Ag3BiO3 in I41 | ML-r2SCAN meta-GGA | mh*: 2.73 m_0
a-Sc₀.₆₁Si₀.₃₁Ta₀.₀₈O₁.₇₃₅ | an ML model of a learned potential | volumetric mass density: 3.77 g cm⁻³
rhombohedral Y₈CAs₃S₃ in R3m | ML-r2SCAN meta-GGA | shear modulus: 56 GPa
Pm-3m ScRh3(110) on P-62m Pt2Ge(10-10), fit 2 | ML-r2SCAN+rVV10 (remark: this method failed a lab check) | interface separation energy: 4.14 J m⁻²
rhombohedral potassium aluminate in R3̄m, (011̄2) surface | ML-r2SCAN meta-GGA | E_vac − E_VBM: 3.40 eV
hexagonal SrCuTe₂ in P6₃/mmc | ML-r2SCAN meta-GGA | ħω_p: 2.89 eV
orthorhombic ordered Y₂Ga₃Si₂.₅Ge₂.₅ in Ama2 | ML-r2SCAN meta-GGA | intrinsic resistivity at 300 K: 50 uOhm cm
Hg₀.₃₇₅Cd₀.₆₂₅S₀.₃₁₂₅Se₀.₆₈₇₅–InAsP (P content 68.75%) heterointerface on GaSb(001) | ML-HSE06+SOC (remark: this method failed a lab check) | conduction band offset Ec(InAs₀.₃₁₂₅P₀.₆₈₇₅) − Ec(Hg₀.₃₇₅Cd₀.₆₂₅S₀.₃₁₂₅Se₀.₆₈₇₅): 0.37 eV